A fitted model's guesses for possibly hypothetical materials (not simulated directly)

ML-r2SCAN gives Y$_{3}$Au$_{2}$ on a Si (111) substrate an interfacial energy γ of -0.26 J/m².

ML-HSE06 + SOC gives the In$_{0.3125}$Ga$_{0.6875}$As$_{0.8125}$P$_{0.1875}$/Al$_{0.1875}$Ga$_{0.8125}$As$_{0.625}$P$_{0.375}$ interface grown on In$_{0.25}$Al$_{0.75}$As(001) (remark: this method failed a lab check) a CBO (Al$_{0.1875}$Ga$_{0.8125}$As$_{0.625}$P$_{0.375}$ relative to In$_{0.3125}$Ga$_{0.6875}$As$_{0.8125}$P$_{0.1875}$) of 0.44 eV.

an ML model of the study of adsorption in HSE06 (starting from r²SCAN's structures) predicts that the (001) surface of LaTiAs (I4/mmm) has a ΔE$_{ads}$(CO) at the HSE06 level of -1.18 eV.

ML-r2SCAN predicts that SrKSb (P4/nmm) has a B$_{0}$ of 18.4 GPa.

ML-r2SCAN gives PtKCs$_{2}$Ge$_{4}$ (Cmc2$_{1}$) an E$_{form}$ of -0.30 eV per atom.

ML-r²SCAN with HSE06 band edges predicts that LaPt$_{2}$ on an InGaAs$_{2}$ (110) substrate (remark: this method failed a lab check) has an n-type barrier height of -0.11 eV.

ML-r²SCAN+rVV10 predicts that amorphous Sn59Se41 (remark: a learned potential made the glass) has a Young's modulus of elasticity of 31.0 GPa.

ML-r2SCAN predicts that Sb2TiIr3 (Pm) has a plasma frequency ω$_{p}$ of 3.18 eV.

ML-r²SCAN+rVV10 gives the Co$_{2}$FeAl (110)/ZnIn$_{2}$Se$_{4}$ (100) interface (remark: this method failed a lab check) an ideal work of separation (W$_{sep}$) of 1.54 J/m².

ML-r2SCAN predicts that W$_{6}$V$_{3}$Ta$_{6}$C$_{4}$ (P4/mmm) has an estimated band-gap energy of 0.00 eV.

ML-r²SCAN+rVV10 predicts that InCa (Pm$\bar{3}$m) has a plasma frequency ω$_{p}$ of 6.56 eV.

ML-r²SCAN+rVV10 gives the (111) surface of Ca5Sc9Mn5BiSe3 (P4/mmm) an E$_{vac}$ − E$_{F}$ of 3.11 eV.

ML-r²SCAN with HSE06 band edges gives Sb vacancy in ZnSbSe (P21/c) (remark: further charges may be stable) a (0/−) acceptor level above the valence band of 0.23 eV.

ML-r²SCAN+rVV10 with HSE06 band edges predicts that Ni (111) on a Li$_{2}$O (111) substrate has an n-type barrier height of 5.03 eV.

ML-r2SCAN predicts that the Zr–Sn exchange defect in Sn$_{4}$Zr$_{3}$ (C2/m) (charge: 0) has an energy cost of swapping two nearby atoms of 1.90 eV.

ML-r²SCAN+rVV10 with HSE06 band edges gives the Sc$_{2}$C (0001)/cubic GeTe (110) interface (remark: this method failed a lab check) an n-type barrier height of 0.14 eV.

ML-r2SCAN gives Ga$_{6}$Sr(201) surface (P4/nbm) a surface energy σ of 0.77 J/m².

ML-r2SCAN predicts that Sr on a ZnO (10$\bar{1}$0) substrate has an interfacial energy γ of -4.59 J/m².

ML-r²SCAN+rVV10 gives amorphous N41Si59 at 2.551 g/cm³ (remark: a learned potential made the glass) a formation energy of -0.60 eV per atom.

ML-r2SCAN gives CdSb$_{2}$O$_{6}$ (P$\bar{3}$1m) a B$_{0}$ of 129 GPa.

ML-r²SCAN+rVV10 predicts that monolayer PtS2 on VN(100) has an unrelaxed work of separation W$_{sep}$ of 0.95 J/m².

ML-r2SCAN gives GaAuSiO$_{5}$(131) surface (Aem2) a surface energy σ of 0.92 J/m².

ML-r2SCAN gives NaLiCeGeS4 (Cmmm) an estimated band-gap energy of 0.00 eV.

ML-r2SCAN gives Eu$_{7}$I$_{2}$F$_{12}$ (P$\bar{6}$) an electron effective mass m* of 0.64 m_0.

ML-r²SCAN+rVV10 predicts that In$_{26}$La$_{18}$Ge$_{40}$Sb$_{16}$ glass (remark: a learned potential made the glass) has a Young's modulus of elasticity of 50.1 GPa.

ML-r²SCAN with HSE06 band edges predicts that WIr$_{3}$ on a Si (001) substrate, with Ga segregated at the interface (remark: this method failed a lab check) has an n-type barrier height of 0.65 eV.

ML-r2SCAN predicts that largely disordered Ti3W on amorphous ZrO2 with 2 O/nm² between them (remark: a learned potential made the glass; this method failed a lab check) has an EWF of 3.62 eV.

ML-r²SCAN+rVV10 gives monolayer α-In2Se3 (tetrahedral In down) on 1T-TaS2 an unrelaxed work of separation W$_{sep}$ of 0.25 J/m².

ML-HSE06 + SOC predicts that In0.625Ga0.375As/ZnSe0.6875Te0.3125 on Ge(110) (remark: this method failed a lab check) has a CBO (ZnSe$_{0.6875}$Te$_{0.3125}$ relative to In$_{0.625}$Ga$_{0.375}$As) of 0.67 eV.

ML-r2SCAN gives Al$_{2}$Cu$_{3}$Y (Cmmm) an E$_{form}$ of -0.42 eV per atom.

ML-r2SCAN predicts that WSrO$_{4}$ (I4$_{1}$/amd) (remark: without LO-TO splitting) has a highest optical phonon frequency at Γ of 961 cm^-1.

an ML model of the study of a defect (r²SCAN+rVV10, against HSE06's band edges) predicts that the point defect Mg$_{\mathrm{i}}$ in Cu$_{2}$Ba$_{2}$S$_{3}$ (C2/m) (remark: further charges may be stable) has a formation energy of the defect with the Fermi level at mid-gap, under growth conditions that favour it of 2.64 eV.